- MgSc4NiPd2O12 (Pmn2_1): ML-r²SCAN+U hole mass 4.6 m₀
- CsKAcYO4 (P-1): ML-r²SCAN+rVV10 hole mass 2.34 m₀
- Sn2VBr6 (P2_1/c): ML-r²SCAN+U hole mass 10.9 m₀
- Zn2Ca3O8 (C2/m): ML-r²SCAN+U hole mass 2.68 m₀
- MgRe2N4 (P6_3/mmc): ML-r2SCAN meta-GGA hole mass 0.55 m₀
- Al5As3S3 (Cm): ML-r2SCAN meta-GGA hole mass 0.81 m₀
- Ba6Nd2NbRu3O18 (C2/c): ML-r2SCAN meta-GGA hole mass 10.5 m₀
- Mg3Nb4O12F2 (C2/c): ML-r2SCAN meta-GGA hole mass 5.6 m₀
- SrNa2SiSe3S (P1): ML-r²SCAN+rVV10 hole mass 1.16 m₀
- Co2GaF7 (Cmcm): ML-r²SCAN+U hole mass 27.5 m₀
- LiCrSeS (R3m): ML-r2SCAN meta-GGA hole mass 1.68 m₀
- Mn2Bi4MoSe9S (R3m): ML-r2SCAN meta-GGA hole mass 1.61 m₀
- Bi3GaTa11NbO36 (P1): ML-r2SCAN meta-GGA hole mass 5.1 m₀
- NaYGe2O6 (C2/c): ML-r2SCAN meta-GGA hole mass 4.4 m₀
- SrPHTeO6 (P21/c): ML-r2SCAN meta-GGA hole mass 5.1 m₀
- Se2MgO2I2 (C2/m): ML-r²SCAN+rVV10 hole mass 0.77 m₀
- CdSiF6 (P2_1/m): ML-r2SCAN meta-GGA hole mass 5.9 m₀
- Li4TlF7 (F-43m): ML-r2SCAN meta-GGA hole mass 7.6 m₀
- TlSb(AsO4)2 (P-3): ML-r2SCAN meta-GGA hole mass 4.3 m₀
- C13H11IN2O2 (P-1): ML-r²SCAN+rVV10 hole mass 7.1 m₀
- RbAgOsO4 (I-4): ML-r2SCAN meta-GGA hole mass 10.6 m₀
- C22H40N4 (P-1): ML-r²SCAN+rVV10 hole mass 7.4 m₀
- KLa5Te8 (I-4): ML-r²SCAN+rVV10 hole mass 0.79 m₀
- KIn13CuPb2Cl21 (C2/m): ML-r²SCAN+rVV10 hole mass 3.9 m₀